The numbers that follow are not calculations or measurements: all are machine-learned estimates of what the specified method would give. Some random noise has been added.

In the ML-hybrid DFT (HSE06) description of a Cl interstitial defect next to O-site Si in anatase titanium(IV) oxide, the binding energy (neutral defects, energy released on pairing) is 3.4 eV.
For reference, the ML-hybrid DFT (HSE06) Eb (neutral pair from neutral constituents, energy released on pairing) for an interstitial niobium atom neighboring an interstitial tantalum atom in cassiterite (SnO₂) is -0.40 eV.
The predicted binding energy (positive if they attract) (between neutral defects) for the Na–Y complex (Na(i)–Y(Si)) in beta-N4Si3, using ML-hybrid DFT (HSE06), is about 4.7 eV.
Estimated E_b for neutral defects (positive if bound) for the Ba-F pair (Ba(Sr)–F(i)) in tetragonal strontium titanate (ML-hybrid DFT (HSE06)): 0.7 eV.
The ML-hybrid DFT (HSE06) value of the binding energy of the complex (> 0 is attractive) for neutral defects for As on S's site next to As on S's site in zinc-blende ZnS (F-43m) is 0.8 eV.
The ML-hybrid DFT (HSE06) number for the binding energy E_b (neutral pair from neutral constituents, positive = bound) of the complex formed by substitutional Mn and substitutional Ni in cubic carbon (C) (Fd-3m) is about 0.6 eV.
The ML-hybrid DFT (HSE06) number for the binding energy (energy released when two neutral defects form a neutral pair) of cobalt occupying one Te site and an added boron atom on top of the layer side by side in MoTe2 monolayer is about 1.3 eV.
Property: binding energy (positive if they attract) (between neutral defects); system: the complex formed by Ta substituting for In and Si substituting for In (TaIn–SiIn) in bixbyite In$_2$O$_3$ (#206); ML-hybrid DFT (HSE06) value: about -0.51 eV.
If ML-hybrid DFT (HSE06) is used for Al on Mo's site next to As on S's site in 2H-MoS2 (P63/mmc), the resulting association energy for neutral defects (positive if bound) is 0.1 eV.
The pair binding energy (neutral defects, positive if bound) that ML-hybrid DFT (HSE06) assigns to Fe on Sc's site next to interstitial W in cubic Sc2O3 (Ia-3) is 2.94 eV.
